| Formula | Functional | Remark | Energy of formation [eV atom⁻¹] |
|---|---|---|---|
| amorphous niobium hafnium zirconium oxide (Nb0.54Hf0.4Zr0.06O2.27) | ML-r²SCAN+rVV10 | a learned potential made the glass | -3.22 |